Please note that all values here are machine-learned estimates of the indicated method's results, not actual calculations or measurements. Some random noise has been added.

Q: What is the estimated r2SCAN separation energy per unit area (after relaxation, impurity kept on the side that minimizes the energy) for Au(001) in contact with lithium niobate-type LiTaO3(10-10) across an interface containing a sheet density of 1.4e15 Mg atoms per cm² (remark: not checked against measurements)? A: 0.32 J/m2.
System: Sr at a site normally held by B with an interstitial Pt atom as its nearest neighbour in cubic BN; functional: estimated HSE06; association energy (energy released on pairing, with all species neutral): 5.6 eV.
Evaluating the relaxed separation work (lower of the values for leaving the impurity on the film or on the substrate) for an overlayer of Cu(001) on litharge-type SnO(001) with Ti impurities at 1.0e15 cm⁻² at the buried interface (remark: this method failed a lab check: a work of adhesion's change between two substrates) with estimated r2SCAN+rVV10 gives 1.9 J/m².
As for NiSi2 on Ge(001) with Te on the Ge sublattice at the interface (remark: an idealized interface), the bulk-to-interface transfer energy (dopant energy at the best interface site minus that in the semiconductor) with estimated r2SCAN comes out at -2.5 eV.
